Properties predicted by machine learning.

We ran ML-r2SCAN on a neutral barium vacancy in orthorhombic Ba6MgZn2F18 (space group Cmce, #64) (Ba-rich limit) and found that its formation energy is 12.68 eV.
We ran ML-r2SCAN+rVV10 on a neutral Te vacancy in RbTmCdTe3 (space group Cmcm) (Te-rich) and found that its formation energy is 2.34 eV.
We ran ML-r2SCAN on a neutral beryllium vacancy in orthorhombic BeGeN2 (space group Pna21, #33) (Be-rich limit) and found that its formation energy is 6.99 eV.
When a neutral selenium vacancy in monoclinic CuSnBiAs2Se6 (space group P21/m, #11) (Se-rich limit) is calculated with ML-r2SCANh, the formation energy is 1.35 eV.
When a neutral boron vacancy in hexagonal TaB2 (tantalum diboride) (space group P6/mmm, #191) (B-rich limit) is calculated with ML-r2SCAN, the formation energy is -0.49 eV.
We ran ML-r2SCAN on a neutral S vacancy in RbAg2NbS4 (space group P-1) (S-rich) and found that its formation energy is 2.45 eV.
We ran ML-r2SCAN on a neutral lanthanum vacancy in orthorhombic La2Mn2CoNiC2 (space group Amm2, #38) (La-rich limit) and found that its formation energy is 3.04 eV.
We ran ML-r2SCAN on a neutral Al vacancy in La2Mg5Al5 (space group Pmmm) (Al-rich) and found that its formation energy is 1.23 eV.
We ran ML-r2SCAN+rVV10 on a neutral tellurium vacancy in orthorhombic CoNb4Te4 (space group Pbam, #55) (Te-rich limit) and found that its formation energy is 2.67 eV.
We ran ML-r2SCAN+rVV10 on a neutral hydrogen vacancy in triclinic C22H24N4CrO8 (space group P-1, #2) (H-rich limit) and found that its formation energy is 1.62 eV.
When a neutral germanium vacancy in orthorhombic Zn2GeO4 (zinc orthogermanate) (space group Imma, #74) (Ge-rich limit) is calculated with ML-r2SCAN, the formation energy is 9.37 eV.
We ran ML-r2SCAN on a neutral strontium vacancy in trigonal SrZn2As2 (space group P-3m1, #164) (Sr-rich limit) and found that its formation energy is 3.71 eV.
When a neutral sulfur vacancy in monoclinic LaIn3S6 (space group P21/m, #11) (S-rich limit) is calculated with ML-r2SCAN+rVV10, the formation energy is 2.15 eV.
When a neutral titanium vacancy in triclinic CsYTiTlF9 (space group P-1, #2) (Ti-rich limit) is calculated with ML-r2SCAN, the formation energy is 15.38 eV.
When a neutral lanthanum vacancy in monoclinic La3Bi2Te (space group C2/m, #12) (La-rich limit) is calculated with ML-r2SCAN, the formation energy is 3.08 eV.
When a neutral S vacancy in La2LuZr5S11 (space group Cm) (S-rich) is calculated with ML-r2SCAN+rVV10, the formation energy is 4.38 eV.